Estimates from a network trained on simulations for materials that may not exist (not first-principles results).

ML-HSE06 + spin-orbit coupling run on InAlAs (25% In)/InAlP (18.75% In) heterostructure, (001) orientation, at the in-plane lattice constant of InP (remark: this method failed a lab check) finished: valence band offset of the first layer with respect to the second layer = 0.24 eV
ML-DFT (r2SCAN) run on Ba3Sm2O6 in R-3c finished: B_0 = 91 GPa
ML-HSE06 + spin-orbit coupling run on In0.4375Ga0.5625As0.1875Sb0.8125/Al0.625Ga0.375As0.25Sb0.75 heterostructure, (110) orientation, at the in-plane lattice constant of InAs (remark: this method failed a lab check) finished: conduction band offset of the second layer with respect to the first layer = 0.57 eV
ML-DFT (r2SCAN) run on Ba3Ti/amorphous Al2O3 gate stack (remark: a learned potential made the glass; this method failed a lab check) finished: Φ_m,eff = 3.27 eV
ML-r²SCAN+rVV10 run on Pd2Si(11−21) with a Pt3Sn(111) overlayer (remark: this method failed a lab check) finished: work of separation = 3.02 J m⁻²
ML-r²SCAN+rVV10 run on a-Hf0.7Si0.15Y0.15O0.492N0.955 (remark: a learned potential made the glass) finished: dens. = 8.48 g/cm3
ML-RPBE run on LiCu3Si (130) in Cmcm finished: hydrogen adsorption energy calculated with the RPBE functional = -0.27 eV
ML-DFT (r2SCAN) run on BiNiOTa in P4/nmm, (001) surface finished: surface energy per unit area = 0.15 J m⁻²
ML-r²SCAN+U run on Ba7LaMn7O19 in P3m1, at 300 K finished: isotopically pure lattice thermal conductivity = 2.24 W/(m·K)
ML-r²SCAN+rVV10, averaged at 300 K run on Rb3BrF2 in Immm finished: ⟨m_h*⟩ = 2.92 m_e
ML-r²SCAN+rVV10 run on C2H3CuN4S (100) in P2_1/c, from the bulk band edges finished: ionisation energy = 4.15 eV
ML-r²SCAN+rVV10 run on a-Zr0.64Al0.14La0.13Hf0.09O1.114N0.501 (remark: a learned potential made the glass) finished: dens. = 5.80 g/cm3